Q: What does an ML model of a dielectric-dependent hybrid+SOC give for the YScO3/SrTiO3 interface, coherently strained to (001)-oriented KTaO3 (remark: this method failed a lab check)?
A: The electron barrier from the first layer into the second is -2.88 eV.

Q: What does ML-r2SCAN+rVV10 give for amorphous Si35Zn33Ga32 oxide (remark: a learned potential made the glass)?
A: The Young's modulus is 81 GPa.

Q: What does ML-r2SCAN with HSE06 band edges give for the AlN (0001)/LaPd3 interface (remark: this method failed a lab check)?
A: The electron barrier is 2.64 eV.

Q: What does ML-r2SCAN give for an amorphous SiO2–HfO2 dielectric stack incorporating a layer of Pm–Ca–O with cation fractions of 75% Pm and 25% Ca (remark: a learned potential made the glass; this method failed a lab check; the HfO2 is largely crystalline)?
A: The threshold shift is -0.666 V.